Estimated by a model fitted to DFT

bismuth ruthenate (110) [Fd-3m] grown on TiRu(110) [Pm-3m] by ML-r²SCAN+rVV10 → work of separation 4.1 J/m²